Predictions of a model fitted to DFT for possibly hypothetical materials (not calculations):

Calculations on Ga₂ZrGe₂ [I4/mmm] with ML-r2SCAN yield a ρ(300 K) of 28.2 μΩ·cm.
Calculations on CdGe₂ [I4₁/amd] with ML-r2SCAN yield a ρ(300 K) of 39.5 μΩ·cm.
With ML-r2SCAN, we obtain for Al₂Mn [Cmmm] a ρ(300 K) of 28.0 μΩ·cm.
With ML-r2SCAN, we obtain for BiAuSr [F-43m] a ρ(300 K) of 45.2 μΩ·cm.
With ML-PBEsol, we obtain for Fe4Pt3 [I4/mmm] a ρ(300 K) of 6.0 μΩ·cm.
With ML-r2SCAN, we obtain for ErNi2Sn2 [I4/mmm] a ρ(300 K) of 24.5 μΩ·cm.
Calculations on Ho4Be6InNi2 [Cmcm] with ML-r2SCAN yield a ρ(300 K) of 53 μΩ·cm.
With ML-r2SCAN, we obtain for Bi₂Sr₄N [I4/mmm] a ρ(300 K) of 87 μΩ·cm.
With ML-r2SCAN, we obtain for V₄CTe₅ [C2/m] a ρ(300 K) of 167 μΩ·cm.
Calculations on Pd₂LaAs₂ [P4/mmm] with ML-r2SCAN yield a ρ(300 K) of 35.2 μΩ·cm.
Calculations on Cu₄Gd₃Ge₄ [Immm] with ML-r2SCAN yield a ρ(300 K) of 26.7 μΩ·cm.
Calculations on Ga₂Rh₄La₃ [C2/m] with ML-r2SCAN yield a ρ(300 K) of 81 μΩ·cm.
With ML-PBEsol, we obtain for ZnPdZr₄ [P312] a ρ(300 K) of 100 μΩ·cm.
Calculations on InAgGd [P-62m] with ML-r2SCAN yield a ρ(300 K) of 46.4 μΩ·cm.
Calculations on NiSrGe [Pnma] with ML-r2SCAN yield a ρ(300 K) of 71 μΩ·cm.
With ML-PBEsol, we obtain for IrZrSr₂O₆ [Fm-3m] a ρ(300 K) of 48 μΩ·cm.
Calculations on MgCeTbSi₂ [P3] with ML-r2SCAN yield a ρ(300 K) of 87 μΩ·cm.
With ML-r2SCAN, we obtain for Zn₃Zr₁₂Ba₃N₇ [Pc] a ρ(300 K) of 90 μΩ·cm.
Calculations on FeGa₃Al₈Ti₄ [C2/m] with ML-PBEsol yield a ρ(300 K) of 27.9 μΩ·cm.
With ML-r2SCAN, we obtain for Ga₁₄Au₈K [I4/mmm] a ρ(300 K) of 27.0 μΩ·cm.
With ML-r2SCAN, we obtain for AlRhCa [Pnma] a ρ(300 K) of 19.2 μΩ·cm.
Calculations on Cu₂ZrHf₃ [Pm] with ML-r2SCAN yield a ρ(300 K) of 73 μΩ·cm.
With ML-PBEsol with spin–orbit coupling, we obtain for Ta₂Te₃ [C2/m] a ρ(300 K) of 183 μΩ·cm.
Calculations on TaAlB₂ [Amm2] with ML-r2SCAN yield a ρ(300 K) of 15.0 μΩ·cm.